Calculated results with some random noise added

According to approximate HSE06, Mg occupying one Si site adjacent to the C_N substitutional defect in beta-Si3N4 (remark: C_N–Mg_Si can rearrange into a lower defect) has a transition level above valence band (+1/0) of 0.53 eV.
According to approximate HSE06, the Ga-on-Mg substitution immediately neighbouring the V_Mg defect in rock-salt MgO has an energy of the +2/+1 transition above the valence band top of -0.41 eV.